Estimated by a model fitted to DFT

ML-estimated r²SCAN+rVV10 run on Ag(100)/RuO₂(110) junction finished: work of separation = 1.49 J/m²
ML-estimated r²SCAN+rVV10 run on Pt(001) on C(001) (diamond structure) (remark: this method failed its lab check) finished: work of separation = 3.65 J/m²
ML-estimated r²SCAN+rVV10 run on RuAl(110)/BaNbO₃(111) junction finished: work of separation = 3.01 J/m²
ML-estimated r²SCAN+rVV10 run on P21/c LaVO4(001) on R-3m YOF(0001) finished: work of separation = 0.84 J/m²
ML-estimated r²SCAN+rVV10 run on Ru₄Si₃(001)/NdPO₄(010) junction (remark: this method failed a lab check: work of separation) finished: work of separation = 0.91 J/m²
ML-estimated r²SCAN+rVV10 run on Co₂B(110)/Na₃Sb(101̄0) junction (remark: this method failed a lab check: work of separation) finished: work of separation = 1.65 J/m²
ML-estimated r²SCAN+rVV10 run on HfW₂(110)/BiAlO₃(112̄0) junction (remark: this method failed a lab check: work of separation) finished: work of separation = 4.38 J/m²
ML-estimated r²SCAN+rVV10 run on W₅Si₃(100)/YSb(100) junction finished: work of separation = 1.69 J/m²
ML-estimated r²SCAN+rVV10 run on TiSi₂(010) (Fddd)/ScSi(111) junction finished: work of separation = 2.22 J/m²
ML-estimated r²SCAN+rVV10 run on Ni(111)/Pt₂Si(112) junction finished: work of separation = 3.83 J/m²